Properties predicted by machine learning for possibly hypothetical materials.

When NbRuPt3C6 in No. 51 is calculated with ML-r²SCAN (remark: without LO-TO splitting), the highest zone-center phonon frequency is 1072 cm-1.
We ran ML-r2SCAN+U on Ti2Cr4NiBO12 in No. 2 (remark: without LO-TO splitting) and found that its highest zone-center phonon frequency is 914 cm-1.
When Ba2HoBiO6 in No. 148 is calculated with ML-r²SCAN (remark: without LO-TO splitting), the highest zone-center phonon frequency is 699 cm-1.
We ran ML-r2SCAN+rVV10 on CsBr (caesium bromide) in No. 225 (remark: without LO-TO splitting) and found that its highest zone-center phonon frequency is 105 cm-1.
We ran ML-r2SCAN+rVV10 on MgBe3Sb2O in No. 3 (remark: without LO-TO splitting) and found that its highest zone-center phonon frequency is 700 cm-1.
We ran ML-r²SCAN on Nb6Si2O11 in No. 139 (remark: without LO-TO splitting) and found that its highest zone-center phonon frequency is 838 cm-1.
When LaVN3 in P1 is calculated with ML-r²SCAN (remark: without LO-TO splitting), the highest zone-center phonon frequency is 968 cm-1.
When NaNiPdS3 in No. 14 is calculated with ML-r2SCAN+rVV10 (remark: without LO-TO splitting), the highest zone-center phonon frequency is 385 cm-1.
We ran ML-r²SCAN on LaFe6Ru6 in No. 71 (remark: without LO-TO splitting) and found that its highest zone-center phonon frequency is 291 cm-1.
When metastrengite (FePO4·2H2O) is calculated with ML-r²SCAN (remark: without LO-TO splitting), the highest zone-center phonon frequency is 3522 cm-1.
We ran ML-r2SCAN+rVV10 on BaLuNaTe3 in No. 63 (remark: without LO-TO splitting) and found that its highest zone-center phonon frequency is 185 cm-1.
When NiCo2S4 (nickel cobalt sulphide) in No. 227 is calculated with ML-r²SCAN (remark: without LO-TO splitting), the highest zone-center phonon frequency is 408 cm-1.
When MgTa2O6 (magnesium ditantalate) in No. 62 is calculated with ML-r²SCAN (remark: without LO-TO splitting), the highest zone-center phonon frequency is 929 cm-1.
When SrTiF5 in P21/c is calculated with ML-r2SCAN+U+rVV10 (remark: without LO-TO splitting), the highest zone-center phonon frequency is 603 cm-1.
We ran ML-r²SCAN on TiPdSi in No. 216 (remark: without LO-TO splitting) and found that its highest zone-center phonon frequency is 318 cm-1.
When LuF3 (lutetium(III) fluoride) in No. 165 is calculated with ML-r2SCAN0 (remark: without LO-TO splitting), the highest zone-center phonon frequency is 507 cm-1.
When CaThN2 in No. 25 is calculated with ML-r²SCAN (remark: without LO-TO splitting), the highest zone-center phonon frequency is 474 cm-1.
We ran ML-r²SCAN on CdThSe3 in Cmcm (remark: without LO-TO splitting) and found that its highest zone-center phonon frequency is 210 cm-1.
We ran ML-r²SCAN on Sc5WGe3 in No. 193 (remark: without LO-TO splitting) and found that its highest zone-center phonon frequency is 301 cm-1.
When CsLiPuCl6 in No. 163 is calculated with ML-r2SCAN+rVV10 (remark: without LO-TO splitting), the highest zone-center phonon frequency is 335 cm-1.
When TeCuSe2 in No. 62 is calculated with ML-r2SCAN+rVV10 (remark: without LO-TO splitting), the highest zone-center phonon frequency is 240 cm-1.
When Sr2AlNbO6 in Fm-3m is calculated with ML-r²SCAN (remark: without LO-TO splitting), the highest zone-center phonon frequency is 855 cm-1.
We ran ML-r²SCAN on InHf3N5 in No. 12 (remark: without LO-TO splitting) and found that its highest zone-center phonon frequency is 760 cm-1.
We ran ML-r2SCAN+rVV10 on BaCu2TeSe4 in No. 152 (remark: without LO-TO splitting) and found that its highest zone-center phonon frequency is 212 cm-1.